Estimated by a model fitted to DFT

With ML-estimated r2SCAN+rVV10, we obtain for the Cmcm YGe (010)/Fm-3m Yb (100) interface a work of separation of 1.84 J/m2. With ML-estimated r2SCAN+rVV10, we obtain for the F-43m GaSb (110)/Pnnm CaCl2 (100) interface a work of separation of 0.21 J/m2. Calculations on the I4/mmm In (110)/P3221 SiO2 (10-11) interface with ML-estimated r2SCAN+rVV10 (remark: this method failed a lab check: work of separation) yield a work of separation of 1.47 J/m2. Calculations on the P63mc MoN (10-10)/Fm-3m AgCl (110) interface with ML-estimated r2SCAN+rVV10 (remark: this method failed a lab check: work of separation) yield a work of separation of 1.74 J/m2. With ML-estimated r2SCAN+rVV10, we obtain for the I4/mmm MoSi2 (101)/I-42m Ag2ZnSnS4 (103) interface (remark: this method failed a lab check: work of separation) a work of separation of 1.95 J/m2. With ML-estimated r2SCAN+rVV10, we obtain for the Fm-3m Ni (100)/I-42d CdSnAs2 (110) interface (remark: this method failed a lab check: work of separation) a work of separation of 2.46 J/m2. Calculations on I4/mmm Mn2Au(110) on Fddd TiSi2(001) with ML-estimated r2SCAN+rVV10 yield a work of separation of 3.36 J/m2. Calculations on the Fm-3m ZrC (100)/Fd-3m MgIn2S4 (100) interface with ML-estimated r2SCAN+rVV10 (remark: this method failed a lab check: work of separation) yield a work of separation of 1.04 J/m2. With ML-estimated r2SCAN+rVV10, we obtain for Pmc21 AlGaN2(010) [wurtzite (10-10)] on I4/mmm Th2N2Te(103) a work of separation of 1.28 J/m2. Calculations on Pmmn CuTe(001) on Pm-3n V3Ge(111) with ML-estimated r2SCAN+rVV10 yield a work of separation of 2.32 J/m2. With ML-estimated r2SCAN+rVV10, we obtain for the P4/nmm CuMnAs (100)/Fm-3m Cu (111) interface a work of separation of 2.61 J/m2. With ML-estimated r2SCAN+rVV10, we obtain for the Pnma ZrPtGe (001)/R-3m RbHoO2 (10-11) interface (remark: this method failed a lab check: work of separation) a work of separation of 1.04 J/m2. With ML-estimated r2SCAN+rVV10, we obtain for the Pm-3m HfRu (100)/P-4m2 InGaP2 (112) [zincblende (110)] interface (remark: this method failed a lab check: work of separation) a work of separation of 3.54 J/m2. Calculations on C2/m Pt3Si(110) on C2/m In2Ge2O7(110) with ML-estimated r2SCAN+rVV10 (remark: this method failed a lab check: work of separation) yield a work of separation of 1.8 J/m2. Calculations on Pm-3m ScRh3(100) on P63/mmc WS2(0001) with ML-estimated r2SCAN+rVV10 (remark: this method failed a lab check: work of separation) yield a work of separation of 1.64 J/m2. Calculations on a Na (110)/Mo2N (001) stack with ML-estimated r2SCAN+rVV10 (remark: this method has passed no lab check, and failed one on pairs that react) yield a work of separation of 1.16 J/m2.